ML estimates for known or invented materials

| compound | space group | functional | formation energy per atom [eV atom⁻¹] |
|---|---|---|---|
| Cd$_{32}$GeTe$_{31}$ | P$\bar{4}$3m, #215 | ML-r2SCAN+rVV10 | -0.5 |
| BaFeZn$_{2}$ | R$\bar{3}$m, #166 | ML-r2SCAN | 0.0 |
| Bi$_{3}$ScO$_{6}$ | R$\bar{3}$, #148 | ML-PBE0 | -1.7 |
| ordered Zr$_{0.5}$Ti$_{0.5}$Br$_{0.5}$Cl$_{0.5}$N | P$\bar{1}$, #2 | ML-r2SCAN+rVV10 | -1.9 |